All values below are estimates from a machine-learned model of what the named method would give, not calculations or measurements. Some random noise has been added.

If ML-predicted r²SCAN is used for the Hf interstitial sitting between the a-SiO₂ film and the SiGe₃(001) surface (remark: an idealized interface; a learned potential made the glass), the resulting interface segregation energy (lowest-energy interface site minus semiconductor bulk site) is about -4.8 eV.
The table lists the ML-predicted r²SCAN segregation energy (energy change on moving the dopant from inside the semiconductor to its most stable interface site) for the TiC/Si(111) heterointerface hosting Li at an interstitial site (remark: an idealized interface) as -0.3 eV.
Checked the ML-predicted HSE binding energy Eb for neutral defects (energy cost of separating the pair) for a vacancy of Hf next to Bi on Hf's site in monoclinic HfO2 (P21/c) and got 3.00 eV.
With exchange and correlation described by ML-predicted r2SCAN+rVV10, the interfacial work of separation (both surfaces relaxed, impurity retained by the one that binds it more strongly) for Ir(111) bonded to Na₂O(111) with H at an areal density of 1.9 nm^-2 in between (remark: this method failed a lab check: a work of adhesion's change between two substrates) is 1.2 J m⁻².
Property: binding energy for neutral pair from neutral constituents (> 0 is attractive); system: the Ge–Cu complex ($\mathrm{Ge_{Ga}}$–$\mathrm{Cu_{i}}$) in beta-Ga$_{2}$O$_{3}$ (C2/m, monoclinic); ML-predicted HSE value: -0.20 eV.
If you need the complex binding energy for neutral pair from neutral constituents (positive = bound) for Crᵢ-N_O in alpha-quartz SiO₂, ML-predicted HSE gives about 5.7 eV.
What does ML-predicted HSE give for the binding energy (positive = bound) for neutral defects of the Te(O)–Va(Ce) center in ceria (cerium(IV) oxide)? about 6.8 eV.
System: a single Sc interstitial at the junction of Mo₃Si and Si(111) (remark: an idealized interface); functional: ML-predicted r²SCAN; best-site segregation energy (interface minus semiconductor interior): -1.76 eV.
The ML-predicted HSE prediction for the pair binding energy (energy cost of separating the pair) for neutral pair from neutral constituents of hydrogen incorporated on the oxygen sublattice complexed with the niobium interstitial (H_O–Nb_i) in tetragonal stannous oxide is 0.5 eV.
For reference, the ML-predicted HSE binding energy Eb (neutral pair from neutral constituents, energy released on pairing) for the Ag–S complex (Ag_La–S_O) in rhombohedral perovskite LaAlO3 is 1.3 eV.
For In(101) on C54-type TiSi₂(010) with 4.9e14 O atoms per square centimetre trapped beneath the film (remark: this method has passed no lab check, and failed one on pairs that react), we find the ML-predicted r2SCAN+rVV10 relaxed work of separation to be 1.3 J m⁻².
According to ML-predicted r²SCAN, the work of separation for the Ag(111)/W₂C(101) stack with S at an areal density of 3.5 nm^-2 between the layers (remark: not checked against measurements) equals 0.9 J m⁻².
At the ML-predicted r2SCAN+rVV10 level, the work of separation (relaxed, with the impurity staying on whichever surface gives the lower energy) for the In(101)/Ta₂O₅(111) boundary decorated with an amount of S equivalent to 0.90 ML (remark: this method failed a lab check: a work of adhesion's change between two substrates) is 0.50 J m⁻².
According to ML-predicted HSE, the interstitial detachment energy (cost of moving the added interstitial far from the cluster, all species neutral) for the O interstitial added to a vacancy decorated with four S on adjacent substitutional sites in diamond cubic Si equals 1.49 eV.
